Surrogate-model predictions

When an O–Fe defect pair ($\mathrm{O_{i}}$–$\mathrm{Fe_{Hf}}$) in baddeleyite-type hafnium oxide is calculated with ML-estimated DFT-HSE06, the pairing energy (positive if bound) for $\mathrm{Fe_{Hf}}$′ + $\mathrm{O_{i}}^{×}$ → ($\mathrm{Fe_{Hf}}$-$\mathrm{O_{i}}$)′ is 0.36 eV.